Surrogate-model predictions

formula	symmetry	case	method	remark	result
calcium fluoride	Fm-3m, cubic	F-vacancy-assisted migration of F-site I, fluorite-type, q = +1	estimated HSE	-	migration barrier 2.12 eV
α-alumina	R-3c, rhombohedral	pair made of a Li-for-Al substitution and a C-for-Al substitution	ML-predicted HSE	-	binding energy (energy cost of separating the pair) for C<sub>Al</sub>[+] + Li<sub>Al</sub>[2-] ⇌ (C<sub>Al</sub>–Li<sub>Al</sub>)[-] 1.63 eV
wurtzite GaN	P63mc	interstitial Be next to interstitial Na	ML-estimated HSE	-	binding energy (energy cost of separating the pair) for neutral defects -0.13 eV
HfO2	Pca21	Cd on Hf's site next to W on Hf's site	ML-estimated HSE	shallow levels aren't counted	ε(8-/6-) − E<sub>v</sub> 5.96 eV
h-BN	P63/mmc	N on B's site next to Sc on B's site	estimated HSE	-	binding energy (energy cost of separating the pair) for N<sub>B</sub>[+] + Sc<sub>B</sub>[0] ⇌ (N<sub>B</sub>–Sc<sub>B</sub>)[+] 1.08 eV
zinc-blende SiGe	F-43m	In on Ge's site next to a vacancy of Ge, an ordered alloy	ML-predicted HSE	-	binding energy (energy cost of separating the pair) for In<sub>Ge</sub>[-] + V<sub>Ge</sub>[0] ⇌ (In<sub>Ge</sub>–V<sub>Ge</sub>)[-] 0.64 eV
InGaZnO4	P2/m	Al on In's site next to Mn on Zn's site, an ordered alloy	surrogate HSE	shallow levels aren't counted	ε(0/+) − E<sub>v</sub> 1.2 eV
alpha-quartz silica	-	pair made of Si on the O site and a Cu-for-Si substitution	ML-HSE	-	binding energy (energy cost of separating the pair) for E<sub>F</sub> at the CBM -1.58 eV
cubic boron arsenide	-	pair made of a Hf-for-B substitution and a F-for-As substitution	ML-estimated HSE	-	binding energy (energy cost of separating the pair) for E<sub>F</sub> at the CBM 2.96 eV
rutile GeO2	P42/mnm	Ga on Ge's site next to Y on Ge's site	ML-predicted HSE	shallow levels aren't counted	ε(0/+) − E<sub>v</sub> 0.17 eV
hexagonal lanthanum oxide	P-3m1, trigonal	pair made of a Mn-for-La substitution and a F-for-O substitution	ML-predicted HSE	shallow levels aren't counted	E<sub>c</sub> − ε(2-/-) 0.5 eV
gallium phosphide	-	pair made of a Te-for-P substitution and a Cl-for-P substitution	estimated HSE	shallow levels aren't counted	ε(2+/3+) − E<sub>v</sub> 1.05 eV